These calculated values have been blurred a little, so none is exact

wurtzite ZnO in P63mc, Si-on-Zn substitution paired with the Zn vacancy at nearest-neighbour distance | approximate HSE06 | binding energy with pair and constituents neutral 4.93 eV
corundum (Al2O3), N at an O site next to a missing Al atom | approximate HSE06 (remark: N_O–v_Al can rearrange into a lower defect; v_Al can rearrange into a lower defect) | energy gain upon N_O(0) + v_Al(-1) → N_O–v_Al(-1) 2.47 eV
crystalline InGaZnO4, with Ga and Zn ordered in rows, one O atom in an interstitial position adjacent to Al on the Ga sublattice | approximate HSE06 | binding energy (Fermi level at the valence band's top) 0.6 eV
4H-SiC in P63mc, nearest-neighbour pair of the N_C substitutional defect and Cl substituting for C | approximate HSE06 | binding energy (positive if they attract) (Cl_C(+1) + N_C(+1) → Cl_C–N_C(+2)) 0.04 eV